Formula  Symmetry  Functional  Remark  Result
Ag9AlC2  #123  ML-r2SCAN  -  bulk modulus 113 GPa
film of Nb2Zr2O9 on GaN  -  ML-r²SCAN with hybrid band edges  a learned potential made the glass; this method failed a lab check  electron barrier 0.92 eV